Estimated by a model fitted to DFT

Q: What does ML-predicted r2SCAN+rVV10 give for the Bi2Se3(0001) [R-3m]/BaWO4(101) [I41/a] interface?
A: The ideal work of separation is 0.26 J m-2.

Task: estimate the ML-predicted r2SCAN+rVV10 result for the TaS2(0001) [P63/mmc]/YH2(111) [Fm-3m] interface.
Answer: ideal work of separation 2.07 J m-2

Q: What does ML-predicted r2SCAN+rVV10 give for P4/mmm TaRu(110) on P63/mmc Hf(0001)?
A: The ideal work of separation is 4.7 J m-2.

Task: estimate the ML-predicted r2SCAN+rVV10 result for the Ir2P(110) [Fm-3m]/Na2Se(110) [Fm-3m] interface (remark: this method failed a lab check: work of separation).
Answer: ideal work of separation 1.1 J m-2

Q: What does ML-predicted r2SCAN+rVV10 give for the NbP(101) [I41md]/CdS(10-10) [P63mc] interface (remark: this method failed a lab check: work of separation)?
A: The ideal work of separation is 1.44 J m-2.

Q: What does ML-predicted r2SCAN+rVV10 give for Im-3m Li(110) on P63/mmc Os(0001)?
A: The ideal work of separation is 2.87 J m-2.

Q: What does ML-predicted r2SCAN+rVV10 give for the NdCd(100) [Pm-3m]/ZnO(10-10) [P63mc] interface (remark: this method failed a lab check: work of separation)?
A: The ideal work of separation is 2.56 J m-2.

Q: What does ML-predicted r2SCAN+rVV10 give for Fd-3m HfMo2(110) on I-42d AgAlTe2(110) (remark: this method failed a lab check: work of separation)?
A: The ideal work of separation is 2.49 J m-2.